Output of a DFT surrogate for materials that may not exist:

crystal & space group & system & theory & remark & result \\
\hline
tetragonal NiCuIn$_4$ & P4/mmm & (110) surface & ML-r2SCAN & - & electron work function 4.3 eV \\
Hf2AlCr2GaN2 & P63/mmc & Al migration by the vacancy mechanism, path: the easiest & ML-r²SCAN on a learned potential's paths & - & E$_m$ 1.0 eV \\
melt-quenched amorphous Si$_{0.66}$Al$_{0.31}$La$_{0.03}$O$_{1.83}$ & - & - & ML-r2SCAN & a learned potential made the glass & formation energy -3.0 eV/atom \\
monoclinic Ca$_2$Y$_2$HfSi$_3$O$_{13}$ & P2$_1$/m & (10$\bar{1}$) surface & ML-r2SCAN & - & specific surface energy 1.1 J/m2 \\
Ag$_{0.5}$K$_{0.5}$NbO$_3$–NaTaO$_3$ heterointerface on K$_{0.5}$Ag$_{0.5}$TaO$_3$(001) & - & - & an ML model of a dielectric-dependent hybrid+SOC & this method failed a lab check & CBM of NaTaO$_3$ relative to K$_{0.5}$Ag$_{0.5}$NbO$_3$ 0.9 eV \\
triclinic Zr$_2$Nb$_2$C$_3$O & P$\bar{1}$ & - & ML-r2SCAN & - & intraband plasma frequency 3.9 eV \\
rhombohedral MnIr$_3$Al$_4$ & R$\bar{3}$m & (11$\bar{2}$0) surface & ML-r2SCAN & - & specific surface energy 1.9 J/m2 \\
Ti$_3$Pd$_5$ in contact with AlGaN$_2$ (000$\bar{1}$) & - & - & ML-r2SCAN & - & interface energy 0.7 J/m2 \\
tetragonal MgAlGaCoRu & P4/mmm & - & ML-r2SCAN & - & estimated electronic band gap 0.0 eV \\
largely disordered CaOs gate electrode on a-HfO$_2$, with 7 O/nm² at the interface & - & - & ML-r2SCAN & a learned potential made the glass; this method failed a lab check & effective metal work function 3.6 eV \\
monoclinic MoTe$_2$ (001) grown on cubic GaAs (110) & - & - & ML-r²SCAN+rVV10 & this method failed a lab check & work of separation 0.3 J/m2 \\
Cs5Ag3PbF12 & P21/c & - & ML-r2SCAN & - & CBM effective mass 0.9 m_0 \\
F-type samarium pyrosilicate & - & - & ML-r2SCAN & - & ΔH$_f$ -3.5 eV/atom \\
RbLuF4 & P-62m & - & ML-r2SCAN & - & electronic contribution to the dielectric constant 2.2 \\
Ce3Cu4Ge4 & Immm & - & ML-PBEsol & - & bulk resistivity at room temperature 65 micro-ohm cm \\
hexagonal Y$_3$CuSiSe$_7$ & P6$_3$ & copper monovacancy & ML-r²SCAN with HSE06 band edges & further charges may be stable & (-/0) acceptor level above the valence band 0.2 eV \\
monoclinic (CH$_3$OH)$_2$SiF$_6$·2H$_2$O & C2/c & - & ML-r²SCAN+rVV10 & - & m$_h$* 16 m_0 \\
tetragonal CuAl$_2$ (101) grown on monoclinic CaTiSiO$_5$ (100) & - & - & ML-r²SCAN+rVV10 & this method failed a lab check & work of separation 1.0 J/m2 \\
triclinic Pb$_4$Ge$_2$Nb$_2$O$_{13}$ & P1 & - & ML-HSE06 & - & estimated electronic band gap 3.1 eV \\
film of hexagonal CdSe (10$\bar{1}$0) on tetragonal MgF$_2$ (101) & - & - & ML-r²SCAN+rVV10 with HSE06 band edges & - & VBM of CdSe relative to MgF$_2$ 4.6 eV \\
rhombohedral Ca$_4$Hf$_3$VZn$_4$ & R3m & (10$\bar{1}$4) surface & ML-r2SCAN & - & electron work function 3.0 eV \\
orthorhombic CeHf$_2$N$_4$ & Cmcm & - & ML-HSE06 & - & estimated electronic band gap 0.6 eV \\
TiN(001) on MoO2(100) (tugarinovite structure) & - & - & ML-r²SCAN+rVV10 & this method failed a lab check & work of separation 1.5 J/m2 \\
PdGe in contact with CdTe (110) & - & - & ML-r2SCAN & - & interface energy 0.8 J/m2 \\
Fm-3m Pt(110) on I4122 CdAs2(100) & - & - & ML-r²SCAN+rVV10 with HSE06 band edges & this method failed a lab check & n-SBH 0.1 eV \\
melt-quenched amorphous Te$_{0.41}$S$_{0.39}$Ga$_{0.16}$Sb$_{0.04}$ & - & - & an ML model of a learned potential & - & mass per unit volume 4.6 g/cm³ \\
cubic Ag (110) grown on cubic Na$_2$Se (111) & - & - & ML-r²SCAN+rVV10 & this method failed a lab check & work of separation 0.6 J/m2 \\
orthorhombic Tl$_2$SiF$_6$ (thallium fluorosilicate) & P2$_1$2$_1$2 & - & ML-HSE06 & - & electronic contribution to the dielectric constant 2.6 \\
trigonal YRu$_4$N$_6$ & P3m1 & - & ML-PBEsol+SOC & - & bulk resistivity at room temperature 99 micro-ohm cm \\
Ge$_{0.78125}$Si$_{0.21875}$–Si$_{0.21875}$Ge$_{0.65625}$Sn$_{0.125}$ heterointerface on GaAs(110) & - & - & ML-HSE06+SOC & this method failed a lab check & VBM of Si$_{0.21875}$Ge$_{0.78125}$ relative to Si$_{0.21875}$Ge$_{0.65625}$Sn$_{0.125}$ -0.2 eV \\
monoclinic Sr$_2$AlGeP & P2$_1$/m & europium incorporated on the aluminum sublattice, growth conditions giving the lowest defect formation energy & ML-r²SCAN+rVV10 with HSE06 band edges & further charges may be stable & E$_{form}$ (E$_F$ at midgap) 1.8 eV \\
LaHfPd2Pt2Au & Pmmn & (201) surface & ML-r2SCAN & - & electron work function 3.9 eV \\